Machine-learning estimates, not calculations

When S_O + V_O complex in the +2 charge state in tetragonal ZrO2 is calculated with ML-r2SCAN, the migration energy is 2.06 eV.
We ran ML-predicted HSE06 on Ta_int in charge state +1 in Ge (diamond-cubic) and found that its long-range migration barrier is 1.6 eV.
When interstitial Ta atoms carrying total charge +3 in Y3Al5O12 in Ia-3d (garnet) is calculated with surrogate r2SCAN, the diffusion barrier is 1.5 eV.
We ran ML-estimated HSE06 on interstitial Mn atoms carrying total charge +1 in HfO2 (polar orthorhombic) and found that its migration barrier is 2.44 eV.
We ran estimated r2SCAN on B on interstitial sites in the -1 charge state in Sc2O3 (bixbyite) and found that its migration barrier is 1.74 eV.
When H in interstitial configuration in NiSi in Pnma (orthorhombic) is calculated with surrogate r2SCAN, the migration barrier is 0.5 eV.
When B hopping via vacancies in GaP in F-43m (zinc-blende, on Ga's site, paired with a vacancy of Ga, charge -3) is calculated with ML-HSE06, the kinetic barrier to long-range diffusion is 2.4 eV.
When Ga_C with a neighbouring V_C in the -1 charge state in diamond is calculated with ML-predicted r2SCAN, the rate-limiting migration barrier is 8.69 eV.